A fitted model's guesses for possibly hypothetical materials (not simulated directly)

We ran ML-HSE06 + spin-orbit coupling on an AlAs0.375P0.375Sb0.25/Ge heterostructure on Ge(110) (remark: this method failed a lab check) and found that its conduction-band edge of the second layer above that of the first layer is 0.17 eV.